* (C6H6O2)(C10H2N4) in P-1: ML-r²SCAN+rVV10 linear pressure coefficient of Eg -90 meV/GPa
* K6Zn2Cd2S7 in P6_3mc: ML-r²SCAN+rVV10 linear pressure coefficient of Eg 61 meV/GPa
* LaCuO2 in R-3m: ML-r2SCAN meta-GGA linear pressure coefficient of Eg 2 meV/GPa
* CH5FO4PIn in P2_12_12_1: ML-r²SCAN+rVV10 linear pressure coefficient of Eg 96 meV/GPa
* CaZnO4F in C2/m: ML-r2SCAN meta-GGA linear pressure coefficient of Eg -12 meV/GPa
* K2Cu3Mg(PO4)3F in P2_1/m: ML-r2SCAN meta-GGA linear pressure coefficient of Eg -5 meV/GPa
* CaMg2TcF8 in Cmmm: ML-r²SCAN+U linear pressure coefficient of Eg -2 meV/GPa
* orthorhombic SmCoO3: ML-r²SCAN+U (remark: 4f levels left out) linear pressure coefficient of Eg 3 meV/GPa
* SrAl2O4 in Fd-3m: ML-r2SCAN meta-GGA linear pressure coefficient of Eg 38 meV/GPa
* C5H5AgN2O2 in P2_1/c: ML-r²SCAN+rVV10 linear pressure coefficient of Eg -70 meV/GPa
* Sc3Al3C2O5 in P6_3/mmc: ML-r2SCAN meta-GGA linear pressure coefficient of Eg 0 meV/GPa
* Mn5MgO8 in F-43m: ML-r2SCAN meta-GGA linear pressure coefficient of Eg -12 meV/GPa
* Y2HfO5 in Pnma: ML-r2SCAN meta-GGA linear pressure coefficient of Eg 5 meV/GPa
* Ge2Sb2Cl9F5 in P2_1/c: ML-r²SCAN+rVV10 linear pressure coefficient of Eg -82 meV/GPa
* MgGaAlS2Se2 in P1: ML-r²SCAN+rVV10 linear pressure coefficient of Eg 81 meV/GPa
* Sn2Bi2Te5 in P-3m1: ML-r²SCAN+rVV10 linear pressure coefficient of Eg -122 meV/GPa
* LiHS2O7 in P21/c: ML-r2SCAN meta-GGA linear pressure coefficient of Eg 95 meV/GPa
* Sr3Nb4Cd9O22 in P-43m: ML-r2SCAN meta-GGA linear pressure coefficient of Eg 23 meV/GPa
* Ni3TiO5 in C2/m: ML-r2SCAN meta-GGA linear pressure coefficient of Eg -9 meV/GPa
* (NO2)AlF4 in P2_1/c: ML-r²SCAN+rVV10 linear pressure coefficient of Eg 27 meV/GPa
* CaZr(PaO4)2 in C2/m: ML-r2SCAN meta-GGA linear pressure coefficient of Eg 9 meV/GPa
* MoO2F2 in P2_1/c: ML-r²SCAN+rVV10 linear pressure coefficient of Eg -33 meV/GPa
* Fr2Sb2OF10 in P2/c: ML-r2SCAN meta-GGA linear pressure coefficient of Eg 39 meV/GPa
* BaZnSnF6 in P3: ML-r2SCAN meta-GGA linear pressure coefficient of Eg -17 meV/GPa